Estimated by a model fitted to DFT

Task: estimate the ML-predicted r²SCAN+rVV10 result for a cubic ScNiSb(110)/tetragonal CdSnAs2(101) stack.
Answer: work of interfacial separation 1.63 J/m2

Q: What does ML-predicted r²SCAN+rVV10 give for an Ag(001) coating on Mo-ended A15-structured Mo3Si(110) (remark: this method has passed no lab check, and failed one on pairs that react)?
A: The work of separation (WoS) is 2.63 J/m2.

Q: What does ML-predicted r²SCAN+rVV10 give for a hexagonal Pt2Ge(11-21)/fcc Rh(100) stack?
A: The work of interfacial separation is 3.83 J/m2.

Task: estimate the ML-predicted r²SCAN+rVV10 result for a cubic ScNiSb(110)/chalcopyrite AgAlTe2(110) stack.
Answer: work of interfacial separation 1.59 J/m2

Q: What does ML-predicted r²SCAN+rVV10 give for a Pb(111) coating on wurtzite-structured ZnO(11−20) (remark: this method failed a lab check: a work of adhesion's change between two substrates)?
A: The work of separation (WoS) is 0.73 J/m2.

Q: What does ML-predicted r²SCAN+rVV10 give for a hexagonal Dy(0001)/tetragonal MnIr(101) stack?
A: The work of interfacial separation is 3.62 J/m2.

Task: estimate the ML-predicted r²SCAN+rVV10 result for Ccce AuSn4(010) on Pm-3m ErMg(111).
Answer: work of interfacial separation 2.66 J/m2

Q: What does ML-predicted r²SCAN+rVV10 give for a tetragonal MnPd(101)/cubic V3Ge(110) stack?
A: The work of interfacial separation is 4.56 J/m2.

Q: What does ML-predicted r²SCAN+rVV10 give for a cubic BeS(100)/orthorhombic Na2PtO2(010) stack?
A: The work of interfacial separation is 1.45 J/m2.

Task: estimate the ML-predicted r²SCAN+rVV10 result for R-3m NaRhO2(0001) on R-3m NiCl2(0001).
Answer: work of interfacial separation 0.57 J/m2

Task: estimate the ML-predicted r²SCAN+rVV10 result for a trigonal Zr5Te6(10-11)/tetragonal CuGaTe2(110) stack (remark: this method failed a lab check: work of separation).
Answer: work of interfacial separation 0.71 J/m2

Task: estimate the ML-predicted r²SCAN+rVV10 result for a tetragonal Nb3B2(100)/cubic NiAl(110) stack.
Answer: work of interfacial separation 4.07 J/m2

Q: What does ML-predicted r²SCAN+rVV10 give for a rhombohedral Ti2O3(11-20)/fcc Au(111) stack?
A: The work of interfacial separation is 1.22 J/m2.

Task: estimate the ML-predicted r²SCAN+rVV10 result for a fcc Al(111)/orthorhombic OsP2(101) stack (remark: this method failed a lab check: work of separation).
Answer: work of interfacial separation 2.44 J/m2

Task: estimate the ML-predicted r²SCAN+rVV10 result for an orthorhombic CuTe(001)/tetragonal HfSiS(001) stack.
Answer: work of interfacial separation 0.32 J/m2

Task: estimate the ML-predicted r²SCAN+rVV10 result for a bcc Mo(110)/tetragonal ScVO4(110) stack (remark: this method failed a lab check: work of separation).
Answer: work of interfacial separation 1.98 J/m2

Task: estimate the ML-predicted r²SCAN+rVV10 result for an orthorhombic Nb5B6(010)/SiC(110) (F-43m) stack (remark: this method failed a lab check: work of separation).
Answer: work of interfacial separation 4.58 J/m2

Task: estimate the ML-predicted r²SCAN+rVV10 result for a Re(0001) coating on Ta-ended aluminium diboride-structured TaB2(0001) (remark: this method has passed no lab check, and failed one on pairs that react).
Answer: work of separation (WoS) 5.7 J/m2

Task: estimate the ML-predicted r²SCAN+rVV10 result for a hexagonal Pd2Ge(10-10)/hexagonal ZrNi3(10-10) stack.
Answer: work of interfacial separation 3.53 J/m2

Q: What does ML-predicted r²SCAN+rVV10 give for an orthorhombic Pd3B(010)/perovskite YScO3(110) stack (remark: this method failed a lab check: work of separation)?
A: The work of interfacial separation is 1.48 J/m2.

Q: What does ML-predicted r²SCAN+rVV10 give for a delafossite PtCoO2(0001)/cubic ZnSe(110) stack (remark: this method failed a lab check: work of separation)?
A: The work of interfacial separation is 2.59 J/m2.

Q: What does ML-predicted r²SCAN+rVV10 give for a monazite NdPO4(001)/hexagonal Sc2O2S(0001) stack?
A: The work of interfacial separation is 0.97 J/m2.

Q: What does ML-predicted r²SCAN+rVV10 give for a CuPd(110) coating on rock salt-structured TiC(110) (remark: this method has passed no lab check, and failed one on pairs that react)?
A: The work of separation (WoS) is 3.8 J/m2.

Q: What does ML-predicted r²SCAN+rVV10 give for P63/mcm Sc5Si3(10-10) on Pm-3m BaNbO3(110)?
A: The work of interfacial separation is 2.27 J/m2.

Q: What does ML-predicted r²SCAN+rVV10 give for Fd-3m LaRu2(100) on Pm-3n Nb3Au(100)?
A: The work of interfacial separation is 4.61 J/m2.

Q: What does ML-predicted r²SCAN+rVV10 give for a tetragonal WSi2(001)/rhombohedral KPrTe2(10-14) stack (remark: this method failed a lab check: work of separation)?
A: The work of interfacial separation is 0.98 J/m2.

Task: estimate the ML-predicted r²SCAN+rVV10 result for a tetragonal FePt(101)/cubic GaP(110) stack (remark: this method failed a lab check: work of separation).
Answer: work of interfacial separation 2.24 J/m2

Task: estimate the ML-predicted r²SCAN+rVV10 result for P21/m ZrSe3(101) on Cmc21 Bi2SiO5(100).
Answer: work of interfacial separation 0.59 J/m2

Q: What does ML-predicted r²SCAN+rVV10 give for a fcc Al(100)/orthorhombic BaZnOS(010) stack (remark: this method failed a lab check: work of separation)?
A: The work of interfacial separation is 0.51 J/m2.

Q: What does ML-predicted r²SCAN+rVV10 give for P63mc MoN(10-11) on I4/mcm Mo2B(101)?
A: The work of interfacial separation is 4.9 J/m2.

Q: What does ML-predicted r²SCAN+rVV10 give for a tetragonal CuAu(001)/bcc Li(100) stack?
A: The work of interfacial separation is 2.42 J/m2.

Q: What does ML-predicted r²SCAN+rVV10 give for a tetragonal Sr2Nb5O9(001)/2H-AgAlO2(10-10) stack (remark: this method failed a lab check: work of separation)?
A: The work of interfacial separation is 1.27 J/m2.